Q: What does ML-HSE06 hybrid DFT give for Bi4Sb2Se9 (C2/c)?
A: The estimated band gap E_g is 1.14 eV.

Q: What does ML-r2SCAN meta-GGA give for V_{S}^{0} in AgCuHgMnS4 (I-4) (S-rich)?
A: The formation energy is 1.24 eV.